Estimates, from a fitted model

ML-estimated band gap [eV]:
In5NiSe8: 1.2
Nb2Sr5O9F2: 4.1
Ga10Cd8PrK3Se26: 2.2
K3GaN2: 1.6
CuI0.75Cl0.25: 2.9
Sr0.5TaSe1.8O1.2: 1.4
Ca2FeN6S12: 2.0
orthorhombic TbCuH3O0.01S0.99N7 (Pnma, No. 62): 2.7